Surrogate-model predictions

A pair made of a H interstitial and a Cr interstitial in c-indium(III) oxide was studied in ML-predicted hybrid DFT (HSE06), where its binding energy (positive = bound) for (Cr_i–H_i)^3+ formed from Cr_i^2+ + H_i^+ equals -0.45 eV.

Within ML-hybrid DFT (HSE06), a pair made of a H interstitial and a Na dopant on a Hf site in monoclinic HZO (HfZrO4) (space group Pc) (ordered alloy) is found to have a binding energy (positive = bound) for (Na_Hf–H_i)^+ formed from Na_Hf^0 + H_i^+ of 0.53 eV.

A pair made of a F interstitial and a Be interstitial in diamond-cubic germanium (space group Fd-3m) was studied in ML-estimated hybrid DFT (HSE06), where its binding energy (positive = bound) for (Be_i–F_i)^- formed from Be_i^0 + F_i^- equals 0.47 eV.

Cd on Ga's site next to Si on Ga's site in zinc-blende GaAs (space group F-43m) was studied in ML-estimated hybrid DFT (HSE06), where its binding energy (positive = bound) for E_F at the VBM equals 0.34 eV.

Within ML-predicted hybrid DFT (HSE06), a pair made of a Co interstitial and a Ga dopant on a Ti site in anatase (titania) is found to have a binding energy (positive = bound) for (Ga_Ti–Co_i)^+ formed from Ga_Ti^- + Co_i^2+ of 0.43 eV.

Pd on Si's site next to interstitial Fe in diamond cubic Si (space group Fd-3m) was studied in ML-estimated hybrid DFT (HSE06), where its binding energy (positive = bound) for (Pd_Si–Fe_i)^0 formed from Pd_Si^0 + Fe_i^0 equals 0.98 eV.

A pair made of a Zr dopant on a Ga site and a F dopant on an O site in β-gallium(III) oxide was studied in ML-estimated hybrid DFT (HSE06), where its binding energy (positive = bound) for (F_O–Zr_Ga)^2+ formed from F_O^+ + Zr_Ga^+ equals -0.62 eV.

Within ML-hybrid DFT (HSE06), a pair made of a N interstitial and a Li dopant on a Si site in α-quartz silicon dioxide is found to have a binding energy (positive = bound) for (Li_Si–N_i)^+ formed from Li_Si^0 + N_i^+ of 4.15 eV.

A pair made of a Li interstitial and a Si dopant on a Hf site in monoclinic hafnia (space group P21/c) was studied in ML-estimated hybrid DFT (HSE06), where its binding energy (positive = bound) for (Si_Hf–Li_i)^- formed from Si_Hf^2- + Li_i^+ equals 1.45 eV.

Within ML-estimated hybrid DFT (HSE06), interstitial Na next to interstitial Na in ZnTe (space group F-43m) is found to have a binding energy (positive = bound) for (Na_i–Na_i)^2+ formed from Na_i^+ + Na_i^+ of -0.27 eV.

A pair made of a Hf dopant on a Ga site and an Ag dopant on a Ga site in zinc-blende gallium(III) phosphide was studied in surrogate hybrid DFT (HSE06), where its binding energy (positive = bound) for neutral defects equals 2.39 eV.

Within ML-predicted hybrid DFT (HSE06), a pair made of a Te dopant on a S site and a C dopant on a Mo site in 2H-molybdenum disulphide is found to have a binding energy (positive = bound) for (C_Mo–Te_S)^0 formed from C_Mo^0 + Te_S^0 of 0.79 eV.